{"compound": "NiCoB", "space_group": "Ima2, #46", "system": "(121) slab", "method": "ML-DFT (r2SCAN)", "E_surf [J m⁻²]": 2.56}